Surrogate-model predictions for materials that may not exist (not calculations).

With ML-r²SCAN, we obtain for monoclinic NbPdTa11 intermetallic (space group C2/m) an ε″ (interband, 1.5 eV) of 28. With ML-r²SCAN, we obtain for orthorhombic Sc5B20Ir3Pd2 (space group Cmmm) an ε″ (interband, 1.5 eV) of 17. With ML-r²SCAN, we obtain for Ca7Ti14Ag5As15 (space group P2/m) an ε″ (interband, 1.5 eV) of 15. With ML-r²SCAN, we obtain for rhombohedral Sr6Ga4Sn6Ir2Rh3 (space group R3) an ε″ (interband, 1.5 eV) of 19. With ML-r2SCAN+rVV10, we obtain for monoclinic K6BaSbF4 (space group P21/m) an ε″ (interband, 1.5 eV) of 0.8. Calculations on Hf7Nb8Ga42Ag6Rh (space group P4/mmm) with ML-r²SCAN yield an ε″ (interband, 1.5 eV) of 33. Calculations on orthorhombic chromium barium arsenide CrBa2As3 (space group Immm) with ML-r²SCAN yield an ε″ (interband, 1.5 eV) of 7. With ML-r²SCAN, we obtain for hexagonal CaNi2 intermetallic (space group P6/mmm) an ε″ (interband, 1.5 eV) of 20. Calculations on tetragonal Zn4Ga2Ag8Au3 intermetallic (space group P41) with ML-r²SCAN yield an ε″ (interband, 1.5 eV) of 22. Calculations on Ca8Al8InGa4Ir8 (space group P4mm) with ML-r²SCAN yield an ε″ (interband, 1.5 eV) of 22. With ML-r²SCAN, we obtain for tetragonal PtGaAu intermetallic (space group P4/nmm) an ε″ (interband, 1.5 eV) of 24. Calculations on Ca4PtAg3 (space group Pmm2) with ML-r²SCAN yield an ε″ (interband, 1.5 eV) of 16.